- non-crystalline Y/Si-doped La₂O₃ (17 cation % Y and 4 cation % Si): ML-DFT (r2SCAN) (remark: a learned potential made the glass) estimated gap with tail states 3.77 eV